Surrogate-model predictions

We ran ML-predicted HSE06 on the 1NN complex of the Fe_i defect with the Ge_La substitutional defect in hexagonal La2O3 (remark: shallow levels aren't counted) and found that its ε(+2/+1) − E_V is 3.1 eV. We ran ML-HSE06 on the interstitial W atom in charge state +2 in MoS2 (P63/mmc) (bulk 2H) and found that its rate-limiting migration barrier is 1.29 eV. We ran estimated HSE06 on the nearest-neighbour configuration of substitutional Mo on the Si site and Ag substituting for C in 3C-SiC and found that its equilibrium binding energy at the conduction band's bottom is 2.04 eV. When N on P's site next to Ta on In's site in zinc-blende InP is calculated with ML-estimated HSE06, the binding energy with the Fermi level at the conduction band's bottom is 0.34 eV. When the nearest-neighbour configuration of Li substituting for Ge and a single Be atom replacing Ge in germanium is calculated with estimated HSE06 (remark: shallow levels aren't counted), the -1/-2 level relative to the VBM is 0.2 eV. When Cr migration by the vacancy mechanism in TiC (Fm-3m) (rock-salt, on Ti's site, paired with a vacancy of Ti) is calculated with ML-estimated r2SCAN, the energy barrier for diffusion (excluding formation) is 5.19 eV. We ran surrogate HSE06 on the 1NN complex of an extra Ni atom between lattice sites with P at a site normally held by O in monoclinic HfO2 (P21/c) (remark: shallow levels aren't counted) and found that its E(+1/0) − E_VBM is 2.67 eV. When interstitially diffusing Mo [+1] in In2O3 (Ia-3) (bixbyite) is calculated with ML-r2SCAN, the kinetic barrier to long-range diffusion is 1.5 eV. We ran ML-predicted HSE06 on Be at a site normally held by Zr and the Ca-on-Si substitution side by side in zircon, ZrSiO4 (remark: shallow levels aren't counted) and found that its transition level below conduction band (-2/-3) is 3.62 eV. We ran surrogate r2SCAN on vanadium migration by the interstitial mechanism in SnO2 (P42/mnm) (rutile, charge +2) and found that its migration barrier is 0.97 eV. We ran surrogate HSE06 on an extra Fe atom between lattice sites with B occupying one Si site as its nearest neighbour in β-Si3N4 and found that its binding energy when E_F lies at the conduction band's bottom is -0.41 eV. When mobile interstitial N [+3] in LaAlO3 (rhombohedral) is calculated with estimated HSE06, the migration barrier is 1.07 eV.